formula & symmetry & functional & result \\
\hline
α-SeO2(100) on top of monoclinic La2Si2O7(011), coincidence cell 2 & - & ML-r2SCAN+rVV10 with HSE06 band edges & valence band offset Ev(SeO2) − Ev(La2Si2O7) -2.73 eV \\
Cs3GeBi2Sb3Se10 & Pca21, #29 & ML-DFT-r2SCAN & rigidity modulus 9.8 GPa \\
OsTc3N2 & P63/mmc, #194 & ML-DFT-r2SCAN & ρ(300 K) 18.4 μΩ·cm \\
Cu2Sb on GaN(0001) & - & ML-DFT-r2SCAN & interfacial energy σ 1.36 J m-2 \\